Q: What does ML-r2SCAN with HSE06 band edges give for a Va$_{\mathrm{Hf}}$ center in Ba$_{4}$Hf$_{3}$O$_{10}$ [#139] (remark: further charges may be stable)?
A: The E$_{c}$ − ε(+/0) is 4.04 eV.

Q: What does ML-r2SCAN with HSE06 band edges give for a S$_{\mathrm{i}}$ center in SrSeS$_{3}$ [#11] (remark: further charges may be stable)?
A: The E$_{c}$ − ε(+/0) is 1.51 eV.

Q: What does ML-hybrid DFT (HSE06) give for a N$_{\mathrm{O}}$ center in Ca$_{2}$SiO$_{4}$ [#139] (remark: further charges may be stable)?
A: The E$_{c}$ − ε(+/0) is 5.08 eV.

Task: estimate the ML-hybrid DFT (HSE06) result for a Co$_{\mathrm{Si}}$ center in ZrSiO$_{4}$ [#141] (remark: further charges may be stable).
Answer: E$_{c}$ − ε(+/0) 5.75 eV

Task: estimate the ML-r2SCAN with HSE06 band edges result for a H$_{\mathrm{i}}$ center in ErMoO$_{4}$Cl [#12] (remark: further charges may be stable; 4f levels left out).
Answer: E$_{c}$ − ε(+/0) 1.14 eV

Q: What does ML-r2SCAN with HSE06 band edges give for a Va$_{\mathrm{In}}$ center in HgIn$_{2}$SnAs$_{4}$ [#121] (remark: further charges may be stable)?
A: The E$_{c}$ − ε(+/0) is 0.00 eV.

Q: What does ML-hybrid DFT (HSE06) give for vanadium at the Zr position in ZrS$_{2}$ [#164] (remark: further charges may be stable)?
A: The E$_{c}$ − ε(+/0) is 1.43 eV.

Q: What does ML-hybrid DFT (HSE06) give for a Pt$_{\mathrm{Ca}}$ center in Sc$_{2}$CaPtO$_{6}$ [#14] (remark: further charges may be stable)?
A: The E$_{c}$ − ε(+/0) is 2.20 eV.